Estimated by a model fitted to DFT

According to surrogate HSE06 hybrid DFT, a pair made of Cl replacing Si and a Si antisite on the C site (ClSi–SiC) in 4H-SiC (remark: shallow levels aren't counted) has an E(+/0) - E_VBM of 2.23 eV.